Formula	Space group	Case	Theory	E_f [eV]
Li2NiP2S6	P312	neutral S vacancy, S-rich limit	ML-HSE	1.28
Se3Sn4	Pnnm	neutral Se vacancy, Se-rich limit	ML-r2SCAN+rVV10	2.10
Ag2CdSnSe2S2	C2	neutral S vacancy, S-rich	ML-r2SCAN+rVV10	1.72
AgLuO2	Pna21	neutral Ag vacancy, Ag-rich limit	ML-r²SCAN	0.97
FeNa3O9Te2	C2/m	neutral O vacancy, O-rich limit	ML-r2SCAN+U	2.14
scandium arsenate	P3121	neutral O vacancy, O-rich limit	ML-r2SCAN+rVV10	2.98
Ni2O8SrV2	I41cd	neutral O vacancy, O-rich limit	ML-r2SCAN+U	4.51
CdMgS2	P3m1	neutral S vacancy, S-rich limit	ML-r²SCAN	3.14
Ba2Fe2O7Pd	P-421m	neutral Ba vacancy, Ba-rich limit	ML-r2SCAN+U	8.95
Ca21HfGe28Pt14W7	C2/m	neutral Pt vacancy, Pt-rich	ML-GGA-PBEsol	1.61
CeO5Sc2	Cmc21	neutral O vacancy, O-rich limit	ML-r²SCAN	4.78
Se3SnTa	P63/mmc	neutral Sn vacancy, Sn-rich limit	ML-r2SCAN+rVV10	0.27
Mg4ZnCd3Te2S6	P1	neutral S vacancy, S-rich	ML-r2SCAN+rVV10	3.58
GeMn3S	Pm-3m	neutral S vacancy, S-rich limit	ML-r²SCAN	2.59
CaO11Ta4	P6322	neutral Ca vacancy, Ca-rich limit	ML-r²SCAN	11.32
GeMoO6Te	P21212	neutral Mo vacancy, Mo-rich limit	ML-r2SCAN+U+rVV10	9.04
Li4O5Se	P-1	neutral O vacancy, O-rich limit	ML-r2SCAN+U	1.87
bixbyite-type samarium oxide	-	neutral Sm vacancy, Sm-rich limit	ML-r²SCAN	13.64
Ga9Ir2Rh	I4/mmm	neutral Ga vacancy, Ga-rich limit	ML-r²SCAN	0.39
Yb2S3	Ia-3	neutral S vacancy, S-rich	ML-r2SCAN+rVV10	2.23
CuN21Ti27	Cm	neutral N vacancy, N-rich limit	ML-r²SCAN	2.65
Ac3AuO6	P-1	neutral O vacancy, O-rich limit	ML-r²SCAN	2.54
CuSi2	Fm-3m	neutral Cu vacancy, Cu-rich limit	ML-r²SCAN	0.52
AsBaLiSe3	P-3	neutral Ba vacancy, Ba-rich limit	ML-r²SCAN	6.92